{"compound": "Ir1 O6 Pt1 Sb1", "space_group": "#163", "system": "neutral Ir vacancy, Ir-rich", "method": "ML-r2SCAN meta-GGA", "formation energy [eV]": 1.83}
{"compound": "Br1 H2 O6 Rb1 Se2 Zn1", "space_group": "#13", "system": "neutral O vacancy, O-rich", "method": "ML-r2SCAN meta-GGA", "formation energy [eV]": 2.48}
{"compound": "O8 Sn3 Sr2", "space_group": "#12", "system": "neutral O vacancy, O-rich", "method": "ML-r2SCAN meta-GGA", "formation energy [eV]": 4.36}
{"compound": "Gd1 N4 Nb1 Si1", "space_group": "#70", "system": "neutral N vacancy, N-rich", "method": "ML-r2SCAN meta-GGA", "formation energy [eV]": 2.89}
{"compound": "Mg2 N3 Nb1", "space_group": "#131", "system": "neutral N vacancy, N-rich", "method": "ML-r2SCAN meta-GGA", "formation energy [eV]": 2.39}
{"compound": "Au4 Mn1 Pd4", "space_group": "#139", "system": "neutral Mn vacancy, Mn-rich", "method": "ML-r2SCAN meta-GGA", "formation energy [eV]": 2.32}
{"compound": "BaAg2Si2", "space_group": "I4/mmm", "system": "neutral Ba vacancy, Ba-rich", "method": "ML-r2SCAN meta-GGA", "formation energy [eV]": 3.99}
{"compound": "Ag1 Co1 O2", "space_group": "#166", "system": "neutral Ag vacancy, Ag-rich", "method": "ML-r2SCAN meta-GGA", "formation energy [eV]": 1.09}
{"compound": "SrGd3Tb4N8", "space_group": "Cmmm", "system": "neutral N vacancy, N-rich", "method": "ML-r2SCAN meta-GGA", "formation energy [eV]": 0.30}
{"compound": "As1 In1 Mg2 O6", "space_group": "#146", "system": "neutral O vacancy, O-rich", "method": "ML-r2SCAN meta-GGA", "formation energy [eV]": 4.34}
{"compound": "Ca2MgNbGa2Rh3", "space_group": "P2/m", "system": "neutral Mg vacancy, Mg-rich", "method": "ML-r2SCAN meta-GGA", "formation energy [eV]": 1.91}
{"compound": "YZn2Ga2", "space_group": "I4/mmm", "system": "neutral Ga vacancy, Ga-rich", "method": "ML-r2SCAN meta-GGA", "formation energy [eV]": 1.48}